Compound & Symmetry & System & Method & Remark & Result \\
\hline
BiHg₃Cu₂Zr₁₂F₆ & P312 & - & ML-r2SCAN+U & - & spin polarisation at the Fermi level 1 % \\
Bi₂Ti₅Sb & P4mm & - & ML-r2SCAN & - & VLT (10 nm film) 28.0 % \\
PdAgF₆ & Cc & - & ML-r2SCAN & - & stiffness matrix element C12 30 GPa \\
CuNiO4 & I41md & - & ML-r2SCAN & - & density ρ 5.73 g cm⁻³ \\
Sn₂Ga₄Ti₃ & P6̄2m & - & ML-r2SCAN & - & ε2^inter(1 eV) 37.1 \\
PbTeO3 & P41 & interstitial O, in the growth that favours it most & ML-r2SCAN+rVV10 with HSE06 band edges & further charges may be stable & formation energy at the VBM for charge state 0 1.76 eV \\
Pm-3m CoGa(110) on P63/mmc Ru(10-11) & - & - & ML-r2SCAN+rVV10 & - & ΔΦ (film relative to the substrate) -0.06 eV \\
LaIr2In7 & I4/mmm & - & ML-r2SCAN & - & lowest-energy plasmon 12.4 eV \\
Au₂Ir₁₀Ga₃La₁₃ & Pmmn & - & ML-r2SCAN & - & spectral reflectance R(λ) at 633 nm 51.4 % \\
GaFeCa & P2₁/c & - & ML-r2SCAN & - & ε2^inter(1.5 eV) 21.9 \\
Ba2CoGe6Rh & I213 & - & ML-r2SCAN & - & Poisson's ratio 0.282 \\
K2Co(SO3)2 & C2/m & - & ML-r2SCAN+U & - & Ranganathan–Ostoja-Starzewski anisotropy index 1.89 \\